Surrogate-model predictions for real and hypothetical materials

Hf3ZrO8 in P2, (110) surface plane, from the bulk band edges by ML-HSE06 => VBM depth below vacuum 7.2 eV
Li9Np7Pa7WO46 in Cmm2 by ML-r²SCAN => electronic contribution to the dielectric constant 5.0